# Surrogate-model predictions for real and hypothetical materials (not simulated directly)

We ran ML-DFT-r2SCAN on KVIn₆Co₄Pt₄ [I4/mmm, no. 139] and found that its Js is 0.003 T. When Pb₂CoB₆O₁₂ [R-3, no. 148] is calculated with ML-r2SCAN+U, the Js is 0.133 T. We ran ML-r2SCAN+rVV10 on Ta₃Nb₃CrCo₄W [P-62m, no. 189] and found that its Js is 0.011 T. We ran ML-DFT-PBEsol on FeCoNi₂N₂ (iron cobalt nickel nitride) [P-42m, no. 111] and found that its Js is 0.020 T.